Surrogate-model predictions

At the ML-predicted HSE06 level, a V_N-Mg_B pair in c-boron nitride shows an E_bind (Mg_B^{0} + V_N^{2+} -> (Mg_B–V_N)^{2+}, positive means attraction) of 4.29 eV.

According to ML-predicted HSE06, a Mo_Ti-C_O pair in tetragonal strontium titanium trioxide has an E_bind (neutral pair from neutral constituents, positive means attraction) of 1.25 eV.

At the ML-estimated HSE06 level, a Mn_i-Te_Ge pair in diamond-cubic germanium (space group Fd-3m) shows an E_bind (Te_Ge^{2+} + Mn_i^{1+} -> (Te_Ge–Mn_i)^{3+}, positive means attraction) of -0.34 eV.

According to estimated HSE06, a P_Hf-N_O pair in hafnium zirconate (space group Pc) (ordered arrangement of the alloy atoms) has an E_bind (neutral pair from neutral constituents, positive means attraction) of 3.64 eV.

According to estimated HSE06, Sc on Al's site next to Ti on Al's site in α-Al2O3 (space group R-3c) has an E_bind (Fermi energy at the valence band edge, positive means attraction) of -0.1 eV.

At the estimated HSE06 level, a Na_i-Hf_Si pair in β-trisilicon tetranitride (space group P6_3/m) shows an E_bind (Hf_Si^{2-} + Na_i^{1-} -> (Hf_Si–Na_i)^{3-}, positive means attraction) of 0.31 eV.

At the ML-HSE06 level, a Cu_i-B_Ga pair in α-gallium mononitride shows an E_bind (B_Ga^{0} + Cu_i^{1-} -> (B_Ga–Cu_i)^{1-}, positive means attraction) of 1.18 eV.

According to surrogate HSE06, Na on Ga's site next to Te on O's site in InGaZnO4 (space group P2/m) (an ordered alloy) has an E_bind (Na_Ga^{0} + Te_O^{2+} -> (Na_Ga–Te_O)^{2+}, positive means attraction) of 3.68 eV.

According to ML-estimated HSE06, a P_O-Lu_Hf pair in monoclinic hafnium(IV) oxide has an E_bind (neutral pair from neutral constituents, positive means attraction) of 2.57 eV.

At the estimated HSE06 level, a Co_i-Be_i pair in 4H-carborundum (space group P6_3mc) shows an E_bind (Fermi energy at mid-gap, positive means attraction) of 0.06 eV.

According to surrogate HSE06, a N_i-Hf_Sn pair in rutile tin(IV) oxide has an E_bind (Fermi energy at the valence band edge, positive means attraction) of 0.48 eV.

At the ML-HSE06 level, a N_As-In_B pair in cubic boron monoarsenide shows an E_bind (In_B^{0} + N_As^{1-} -> (In_B–N_As)^{1-}, positive means attraction) of 1.09 eV.

According to surrogate HSE06, a Re_Zn-La_Zn pair in zinc-blende ZnTe has an E_bind (Fermi energy at the valence band edge, positive means attraction) of -0.1 eV.

According to ML-HSE06, F on O's site next to Zr on Ga's site in beta-Ga2O3 (space group C2/m) has an E_bind (Fermi energy at mid-gap, positive means attraction) of -0.62 eV.

According to ML-estimated HSE06, a Li_i-Al_Zr pair in monoclinic zirconium(IV) oxide (space group P2_1/c) has an E_bind (Al_Zr^{0} + Li_i^{1+} -> (Al_Zr–Li_i)^{1+}, positive means attraction) of 0.75 eV.

According to ML-estimated HSE06, the complex formed by a B-for-Zn substitution and an interstitial Na atom in wurtzite ZnO (space group P6₃mc) has an E_bind (neutral pair from neutral constituents, positive means attraction) of -0.24 eV.

According to estimated HSE06, La on In's site next to Zn on In's site in zinc-blende InP (space group F-43m) has an E_bind (neutral pair from neutral constituents, positive means attraction) of 0.08 eV.

At the ML-HSE06 level, P on Al's site next to interstitial Cl in wurtzite AlN (space group P63mc) shows an E_bind (P_Al^{2+} + Cl_i^{1-} -> (P_Al–Cl_i)^{1+}, positive means attraction) of 1.97 eV.

According to ML-estimated HSE06, a N_i-C_Y pair in cubic yttrium sesquioxide has an E_bind (C_Y^{1+} + N_i^{2+} -> (C_Y–N_i)^{3+}, positive means attraction) of 1.55 eV.

According to ML-predicted HSE06, a Fe_i-Hf_Si pair in α-quartz silicon(IV) oxide (space group P3_221) has an E_bind (Fermi energy at the conduction band edge, positive means attraction) of 0.85 eV.

At the surrogate HSE06 level, Ta on Be's site next to Zn on Be's site in wurtzite BeO (space group P63mc) shows an E_bind (Fermi energy at the conduction band edge, positive means attraction) of -0.2 eV.

At the ML-estimated HSE06 level, a C_i-W_Si pair in hafnium(IV) silicate (space group I4_1/amd) shows an E_bind (W_Si^{2-} + C_i^{2-} -> (W_Si–C_i)^{4-}, positive means attraction) of 0.5 eV.

At the ML-HSE06 level, As on Ga's site next to a vacancy of Ga in zinc-blende GaAs (space group F-43m) shows an E_bind (neutral pair from neutral constituents, positive means attraction) of 1.97 eV.

At the surrogate HSE06 level, a Se_O-B_Mg pair in B1 magnesium monoxide shows an E_bind (B_Mg^{1-} + Se_O^{0} -> (B_Mg–Se_O)^{1-}, positive means attraction) of 1.78 eV.

At the estimated HSE06 level, Be on Ge's site next to Ca on Ge's site in α-quartz GeO2 (space group P3121) shows an E_bind (Be_Ge^{0} + Ca_Ge^{1-} -> (Be_Ge–Ca_Ge)^{1-}, positive means attraction) of 2.25 eV.

According to estimated HSE06, a N_i-Be_i pair in diamond (carbon) has an E_bind (neutral pair from neutral constituents, positive means attraction) of 4.09 eV.

According to estimated HSE06, a V_O-Li_In pair in bixbyite diindium trioxide has an E_bind (Li_In^{1-} + V_O^{2+} -> (Li_In–V_O)^{1+}, positive means attraction) of 1.71 eV.